Crystal  Space group  Theory  Bulk modulus K [GPa]
cubic Mo3RuGa2C  Fd-3m, #227  ML-DFT (r2SCAN)  256